PtC$_{6}$ in P6/mmm, hexagonal by ML-r2SCAN => absorptive part of the interband relative permittivity at 1.5 eV 7.9